Machine-learning estimates, not calculations

1. hexagonal lanthanum oxide, $\mathrm{As_{La}}$–$\mathrm{W_{La}}$ pair: ML-predicted HSE06 (remark: shallow levels aren't counted) (5-/4-) defect level above the top of the valence band 4.79 eV
2. cubic gallium arsenide, $\mathrm{Sb_{Ga}}$–$\mathrm{Ta_{Ga}}$ pair: ML-estimated HSE06 (remark: shallow levels aren't counted) (+/2+) defect level above the top of the valence band 1.29 eV
3. orthorhombic disilicon dinitride oxide (Si$_2$N$_2$O) [Cmc2$_1$, No. 36], $\mathrm{Na_{Si}}$–$\mathrm{N_{i}}$ pair: ML-estimated HSE06 (remark: shallow levels aren't counted) (4-/3-) defect level above the top of the valence band 5.16 eV
4. β-silicon nitride [P6$_3$/m, No. 176], $\mathrm{C_{N}}$–$\mathrm{Re_{Si}}$ pair: ML-HSE06 (remark: shallow levels aren't counted) (2-/-) defect level above the top of the valence band 4.98 eV
5. wurtzite gallium nitride, $\mathrm{V_{Ga}}$–$\mathrm{K_{i}}$ pair: surrogate HSE06 (remark: shallow levels aren't counted) (-/0) defect level above the top of the valence band 1.22 eV
6. monoclinic hafnium oxide [P2$_1$/c, No. 14], $\mathrm{H_{i}}$–$\mathrm{Na_{i}}$ pair: ML-HSE06 (remark: shallow levels aren't counted) (0/2+) defect level above the top of the valence band 3.74 eV
7. monoclinic ordered Hf$_{0.5}$Zr$_{0.5}$O$_2$ [Pc, No. 7], $\mathrm{Ga_{Hf}}$–$\mathrm{Cu_{i}}$ pair, an ordered alloy: ML-estimated HSE06 (remark: shallow levels aren't counted) (+/2+) defect level above the top of the valence band 0.76 eV
8. monoclinic zirconia, $\mathrm{N_{O}}$–$\mathrm{Sn_{Zr}}$ pair: ML-predicted HSE06 (remark: shallow levels aren't counted) (4+/5+) defect level above the top of the valence band 0.9 eV
9. cubic yttrium oxide, $\mathrm{Fe_{Y}}$–$\mathrm{Na_{Y}}$ pair: surrogate HSE06 (remark: shallow levels aren't counted) (2-/-) defect level above the top of the valence band 1.61 eV
10. 4H-SiC [P63mc], O on Si's site next to Sn on Si's site: ML-predicted HSE06 (remark: shallow levels aren't counted) (-/0) defect level above the top of the valence band 2.9 eV
11. bixbyite indium oxide [Ia$\bar{3}$, No. 206], $\mathrm{Mo_{In}}$–$\mathrm{Si_{In}}$ pair: estimated HSE06 (remark: shallow levels aren't counted) (2+/3+) defect level above the top of the valence band 2.28 eV
12. c-silicon, $\mathrm{Au_{Si}}$–$\mathrm{F_{Si}}$ pair: ML-estimated HSE06 (remark: shallow levels aren't counted) (+/2+) defect level above the top of the valence band 0.34 eV